Q: What does ML-DFT (r2SCAN) give for NaMgSiF7 [Imma]?
A: The ε_inf is 1.86.

Task: estimate the ML-DFT (r2SCAN) result for Sr2CoPdGa [Imm2].
Answer: plasma frequency 3.00 eV